Estimates for ideal, clean interfaces

| Formula | Method | Remark | Result |
|---|---|---|---|
| Hf5Si3(0001) on a hexagonal BN(0001) substrate | ML-predicted r²SCAN+rVV10 | this method failed a lab check: work of separation | interface separation energy 0.9 J m-2 |
| Ir2Si(100) on a Bi2Ir2O7(110) substrate | ML-predicted r²SCAN+rVV10 | - | interface separation energy 2.7 J m-2 |
| PtF4(110) on a TeO2(110) substrate | ML-predicted r²SCAN+rVV10 | - | interface separation energy 1 J m-2 |
| Fm-3m Pt(111) on Fm-3m Ag(100) | ML-predicted r²SCAN+rVV10 | - | interface separation energy 3.1 J m-2 |
| LaS(100) on a KCl(100) substrate | ML-predicted r²SCAN+rVV10 | this method failed a lab check: work of separation | interface separation energy 0.3 J m-2 |
| Cmcm YGe(001) on Im-3m K(110) | ML-predicted r²SCAN+rVV10 | - | interface separation energy 0.6 J m-2 |
| P3121 GeO2(10-10) on F-43m AlP(110) | ML-predicted r²SCAN+rVV10 | - | interface separation energy 2.1 J m-2 |
| GeS(001) on a Ca2Ta2O7(100) substrate | ML-predicted r²SCAN+rVV10 | - | interface separation energy 0.8 J m-2 |
| Na(110)/C40-type VSi2(11−21) stack | ML-predicted r²SCAN+rVV10 | this method has passed no lab check, and failed one on pairs that react | work of interfacial separation per unit area 1.1 J m-2 |
| CrB4(001) on a La2O2S(0001) substrate | ML-predicted r²SCAN+rVV10 | this method failed a lab check: work of separation | interface separation energy 1.7 J m-2 |
| Cr(111) on a SrCl2(111) substrate | ML-predicted r²SCAN+rVV10 | this method failed a lab check: work of separation | interface separation energy 0.6 J m-2 |
| cubic La(111) on a TiRu(100) substrate | ML-predicted r²SCAN+rVV10 | - | interface separation energy 4.1 J m-2 |
| V3Sb(111) on a Li2S(111) substrate | ML-predicted r²SCAN+rVV10 | this method failed a lab check: work of separation | interface separation energy 1.6 J m-2 |
| Ti3AlN(110) on a Cu2GeTe3(010) substrate | ML-predicted r²SCAN+rVV10 | - | interface separation energy 3.1 J m-2 |
| VN(100) on a Co2MnSn(110) substrate | ML-predicted r²SCAN+rVV10 | - | interface separation energy 2.7 J m-2 |
| Sr(111)/rhombohedral trifluoride-type AlF3(01−12) stack | ML-predicted r²SCAN+rVV10 | this method failed a lab check: a work of adhesion's change between two substrates | work of interfacial separation per unit area 0.9 J m-2 |
| Bi(0001) on Nb2C(01−12) (anti-CdI2 structure) | ML-predicted r²SCAN+rVV10 | this method has passed no lab check, and failed one on pairs that react | work of interfacial separation per unit area 1.9 J m-2 |
| Ca(111) on a V3Sb(110) substrate | ML-predicted r²SCAN+rVV10 | - | interface separation energy 2.2 J m-2 |
| NdSF(001) on a CaZrO3(010) substrate | ML-predicted r²SCAN+rVV10 | - | interface separation energy 1.3 J m-2 |
| R-3c Ti2O3(0001) on I4/mmm Ca2ZnN2(001) | ML-predicted r²SCAN+rVV10 | this method failed a lab check: work of separation | interface separation energy 2.2 J m-2 |
| AlB2(10-12) on a Ti2C(110) substrate | ML-predicted r²SCAN+rVV10 | - | interface separation energy 4.2 J m-2 |
| Fe(111) on a trigonal La2O3(0001) substrate | ML-predicted r²SCAN+rVV10 | this method failed a lab check: work of separation | interface separation energy 2 J m-2 |
| YB2(10-10) on a Bi2O2Se(101) substrate | ML-predicted r²SCAN+rVV10 | this method failed a lab check: work of separation | interface separation energy 2.2 J m-2 |
| K(110)/SiO2(0001) (quartz type) stack | ML-predicted r²SCAN+rVV10 | this method failed a lab check: a work of adhesion's change between two substrates | work of interfacial separation per unit area 0.4 J m-2 |
| Ni5Ge3(100) on a LaMg(110) substrate | ML-predicted r²SCAN+rVV10 | - | interface separation energy 3.1 J m-2 |
| Cu3Sn(100) on a PbI2(0001) [4H polytype] substrate | ML-predicted r²SCAN+rVV10 | this method failed a lab check: work of separation | interface separation energy 0.2 J m-2 |
| HfB2(10-11) on a Na2O(110) substrate | ML-predicted r²SCAN+rVV10 | this method failed a lab check: work of separation | interface separation energy 1.5 J m-2 |
| BeS(110) on a GaSb(110) substrate | ML-predicted r²SCAN+rVV10 | - | interface separation energy 0.2 J m-2 |
| V2AlC(0001) on a HoHg(111) substrate | ML-predicted r²SCAN+rVV10 | - | interface separation energy 3.2 J m-2 |
| Ti2AlC(0001) on an YRh2(100) substrate | ML-predicted r²SCAN+rVV10 | - | interface separation energy 4.2 J m-2 |
| P63/mmc Nb2AlC(10-10) on Ibam V6Si5(011) | ML-predicted r²SCAN+rVV10 | - | interface separation energy 2.8 J m-2 |
| Ni3B(010) on a ZrRh3(110) substrate | ML-predicted r²SCAN+rVV10 | - | interface separation energy 4.3 J m-2 |